These calculated values have been blurred a little, so none is exact.

The table lists the approximate HSE transition level below conduction band (0/-1) for a B dopant on a Ge site (BGe) in hexagonal GeO2 as about 3.3 eV.
Note on substitutional Si adjacent to substitutional Be (SiC–BeC) in cubic diamond (C): transition level below conduction band (0/-1) with approximate HSE is 1.6 eV.
The entry for a Ge dopant on an Y site (GeY) in cubic Y2O3 (Ia-3) (remark: some electrons of Ge_Y(-2) may be the host's own) records the approximate HSE transition level below conduction band (-1/-2) as 0.58 eV.
According to approximate HSE, the transition level below conduction band (0/-1) for a Cd dopant on a Ga site (CdGa) in GaN equals about 3.5 eV.
The approximate HSE number for the transition level below conduction band (+5/+3) of a Si dopant on an Al site adjacent to a C dopant on an O site (SiAl–CO) in alpha-Al2O3 (remark: C_O–Si_Al(+5) has rearranged away from the named sites; C_O–Si_Al(+5) may not be converged; the host may rearrange around C_O–Si_Al(+5)) is 6.50 eV.
Evaluating the transition level below conduction band (0/-1) for an Ag dopant on a Cd site (AgCd) in CdTe with approximate HSE gives about 1.62 eV.
The approximate HSE value of the transition level below conduction band (-1/-2) for the Ga vacancy adjacent to a F dopant on an O site (VGa–FO) in monoclinic Ga2O3 is about 2.16 eV.
For S on O's site next to interstitial F in monoclinic HfO2 (P21/c) (remark: S_O–F_i(+5) can rearrange into a lower defect; the host may rearrange around S_O–F_i(+5); S_O–F_i(+5) may not be converged; S_O–F_i(+3) can rearrange into a lower defect; S_O–F_i can rearrange into a lower defect; the host may rearrange around S_O–F_i(+3)), we find the approximate HSE transition level below conduction band (+5/+3) to be about 4.3 eV.
